Surrogate-model predictions

Q: What does estimated r2SCAN+rVV10 give for Ru(0001) on a Mo$_{2}$C(111) substrate (remark: this method has passed no lab check, and failed one on pairs that react)?
A: The ideal work of separation (W$_{sep}$) is 4.28 J/m².

Q: What does estimated r2SCAN+rVV10 give for Ce(111) on a Pd-terminated PdCoO$_{2}$(0001) substrate (remark: this method has passed no lab check, and failed one on pairs that react)?
A: The ideal work of separation (W$_{sep}$) is 4.84 J/m².

Task: estimate the estimated r2SCAN+rVV10 result for Fm-3m HfO2(111) on Pnnm OsAs2(010).
Answer: separation work 0.81 J/m²

Task: estimate the estimated r2SCAN+rVV10 result for Fm-3m ScSe(100) on Im-3m Nb(100).
Answer: separation work 1.96 J/m²

Task: estimate the estimated r2SCAN+rVV10 result for a tetragonal MoSi$_{2}$(101)/cubic Mg$_{2}$Sn(111) junction (remark: this method failed a lab check: work of separation).
Answer: separation work 1.58 J/m²

Task: estimate the estimated r2SCAN+rVV10 result for P6/mmm ScB2(11-20) on Pnma ZrGe(010).
Answer: separation work 3.82 J/m²

Q: What does estimated r2SCAN+rVV10 give for Fm-3m Au(111) on I4/mcm Nb5Ge3(211)?
A: The separation work is 3.07 J/m².

Task: estimate the estimated r2SCAN+rVV10 result for Ta(110) on MoSi2(101) (molybdenum disilicide structure) (remark: this method has passed no lab check, and failed one on pairs that react).
Answer: ideal work of separation (W$_{sep}$) 4.37 J/m²

Task: estimate the estimated r2SCAN+rVV10 result for a cubic Cu$_{3}$Au(111)/tetragonal Nb$_{3}$B$_{2}$(111) junction.
Answer: separation work 3.76 J/m²

Q: What does estimated r2SCAN+rVV10 give for P42/nmc Nb4O5(201) on P63/mmc NbSe2(0001)?
A: The separation work is 1.54 J/m².

Task: estimate the estimated r2SCAN+rVV10 result for a cubic HfRu(111)/cubic CdF$_{2}$(111) junction (remark: this method failed a lab check: work of separation).
Answer: separation work 1.81 J/m²

Task: estimate the estimated r2SCAN+rVV10 result for a β-Ta$_{2}$N(0001)/cubic ZrMo$_{2}$(111) junction.
Answer: separation work 6.7 J/m²

Task: estimate the estimated r2SCAN+rVV10 result for Im-3m Ta(110) on P4/nmm BiOCl(001) (remark: this method failed a lab check: work of separation).
Answer: separation work 0.84 J/m²

Q: What does estimated r2SCAN+rVV10 give for a hexagonal ScB$_{2}$(0001)/CsCl-type HoRh(111) junction?
A: The separation work is 4.69 J/m².

Task: estimate the estimated r2SCAN+rVV10 result for an orthorhombic CoGe$_{2}$(110)/trigonal Te(10$\bar{1}$0) junction (remark: this method failed a lab check: work of separation).
Answer: separation work 1.62 J/m²

Task: estimate the estimated r2SCAN+rVV10 result for a tetragonal Bi$_{2}$O$_{2}$Te(112)/monoclinic Ca$_{3}$V$_{2}$O$_{8}$(100) junction.
Answer: separation work 1.18 J/m²

Task: estimate the estimated r2SCAN+rVV10 result for a wurtz-stannite AgCd$_{2}$GaS$_{4}$(110)/cubic GaN(111)A junction.
Answer: separation work 1.4 J/m²

Task: estimate the estimated r2SCAN+rVV10 result for a tetragonal NbPd$_{3}$(001)/tetragonal TmOI(001) junction (remark: this method failed a lab check: work of separation).
Answer: separation work 1.03 J/m²

Task: estimate the estimated r2SCAN+rVV10 result for an orthorhombic AlTaO$_{4}$(001)/rhombohedral NaRhO$_{2}$(0001) junction.
Answer: separation work 0.97 J/m²

Task: estimate the estimated r2SCAN+rVV10 result for a cubic SrTl(110)/tetragonal BaTiO$_{3}$(100) junction (remark: this method failed a lab check: work of separation).
Answer: separation work 1.71 J/m²

Task: estimate the estimated r2SCAN+rVV10 result for a full-Heusler Co$_{2}$FeAl(111)/trigonal Sm$_{2}$O$_{2}$S(0001) junction (remark: this method failed a lab check: work of separation).
Answer: separation work 2.53 J/m²

Task: estimate the estimated r2SCAN+rVV10 result for P63/mmc Ti3AlC2(0001) on Fm-3m AgBr(111) (remark: this method failed a lab check: work of separation).
Answer: separation work 2.75 J/m²

Q: What does estimated r2SCAN+rVV10 give for Hf(0001) on a PtSi(111) substrate (remark: this method has passed no lab check, and failed one on pairs that react)?
A: The ideal work of separation (W$_{sep}$) is 4.09 J/m².

Q: What does estimated r2SCAN+rVV10 give for a monoclinic TaSe$_{3}$(001)/L12-ordered CuAu$_{3}$(110) junction?
A: The separation work is 1.2 J/m².